Estimated by a model fitted to DFT

B27-TiB(101)/tetragonal PbTiO3(100) interface
functional: surrogate r2SCAN+rVV10
remark: this method failed a lab check: work of separation
work of separation: 3.3 J/m²

Zr(0001) on Si3N4(0001) (α-silicon nitride structure)
functional: surrogate r2SCAN+rVV10
remark: this method failed its lab check
work of separation: 3.33 J/m²

Rh(001) on Ti2N(101) (anti-rutile structure)
functional: surrogate r2SCAN+rVV10
remark: this method has passed no lab check, and failed one on pairs that react
work of separation: 4.56 J/m²

film of V(110) on TaN-terminated Ta2N(−12−11)
functional: surrogate r2SCAN+rVV10
remark: this method has passed no lab check, and failed one on pairs that react
work of separation: 4.65 J/m²

tetragonal InGaAs2(100) [zincblende (110)]/delafossite CuCrO2(1-102) interface
functional: surrogate r2SCAN+rVV10
work of separation: 0.7 J/m²

tetragonal Ta2Ni(211)/orthorhombic SrSn(010) interface
functional: surrogate r2SCAN+rVV10
work of separation: 1.72 J/m²

L12 NbIr3(110)/orthorhombic La3TaO7(001) interface
functional: surrogate r2SCAN+rVV10
remark: this method failed a lab check: work of separation
work of separation: 2.6 J/m²

bcc Na(110)/trigonal La2O2S(0001) interface
functional: surrogate r2SCAN+rVV10
remark: this method failed a lab check: work of separation
work of separation: 0.39 J/m²

fcc Ni(110)/cubic NaBr(100) interface
functional: surrogate r2SCAN+rVV10
remark: this method failed a lab check: work of separation
work of separation: 0.67 J/m²

cubic BaMoO3(100)/hexagonal BaAg5(10-10) interface
functional: surrogate r2SCAN+rVV10
work of separation: 1.36 J/m²

P42/nmc Nb4O5(201) on Fm-3m Na2O(111)
functional: surrogate r2SCAN+rVV10
remark: this method failed a lab check: work of separation
work of separation: 0.89 J/m²

hexagonal La(0001)/hexagonal WS2(0001) interface
functional: surrogate r2SCAN+rVV10
remark: this method failed a lab check: work of separation
work of separation: 1.23 J/m²

hexagonal Pt2B(0001)/bcc Mo(111) interface
functional: surrogate r2SCAN+rVV10
work of separation: 4.25 J/m²

P63/mmc Hf(0001) on R-3 ScCl3(0001)
functional: surrogate r2SCAN+rVV10
remark: this method failed a lab check: work of separation
work of separation: 0.6 J/m²

tetragonal Sn(101)/monoclinic Nb2O5(100) interface
functional: surrogate r2SCAN+rVV10
remark: this method failed a lab check: work of separation
work of separation: 0.5 J/m²

NaCl-type ThGe(100)/trigonal BaZnO2(01-12) interface
functional: surrogate r2SCAN+rVV10
remark: this method failed a lab check: work of separation
work of separation: 1.95 J/m²